Learned estimates of DFT results for real and hypothetical materials (not simulated directly).

ML-PBEsol+U run on Hf6ON2 in P-31m, No. 162 (remark: without LO-TO splitting) finished: highest Γ-point phonon frequency = 514 cm⁻¹